Crystal; Space group; Case; Functional; Remark; Result
AuZrPrS5; Pnma, orthorhombic; -; ML-HSEsol; -; static relative permittivity 17.4
PtZn–AlSb(001) interface; -; -; ML-DFT (r2SCAN); -; interfacial energy 0.10 J m-2
Fe2LiCu3O8; R-3m, rhombohedral; neutral O vacancy (V_O), at the O-rich extreme; ML-r2SCAN+U; -; formation enthalpy 1.42 eV
amorphous 68.4SiO2–28.3Ta2O5–3.3Al2O3 (mol%); -; -; ML-hybrid DFT (HSE06); a learned potential made the glass; estimated bandgap with tail states 5.04 eV
WCuAgS4; I222, orthorhombic; (001)-oriented surface; ML-r2SCAN+rVV10; -; surface formation energy 0.17 J m-2
amorphous Si24Te11Se65; -; -; ML-r2SCAN+D3; a learned potential made the glass; ΔE_f -0.27 eV per atom
Ni4Rh3Ir; C2/m; -; ML-DFT (r2SCAN); -; ω_p 5.23 eV
Fe9Ta2Tm; R-3m, rhombohedral; -; ML-DFT (r2SCAN); -; ω_p 2.85 eV
Ti on 4H-SiC(000-1); -; -; ML-r2SCAN with HSE06 band edges; this method failed a lab check; n-type Schottky barrier height 0.65 eV
CoWO3(SeO3)·H2O; P-1, triclinic; -; ML-r2SCAN+U; without LO-TO splitting; highest Γ-point phonon frequency 3575 cm⁻¹
Pb2CsCl5; I4/mcm, tetragonal; substitutional Te impurity at the Cl site (Te_Cl), growth conditions giving the lowest defect formation energy; ML-r2SCAN+rVV10 with HSE06 band edges; further charges may be stable; formation energy with the Fermi level at midgap 0.80 eV
CuAlTe2(110) (I-42d)/AgAlSe2(110) (I-42d), coincidence cell 2; -; -; ML-r2SCAN+rVV10 with HSE06 band edges; -; VBO (film − the substrate) 0.96 eV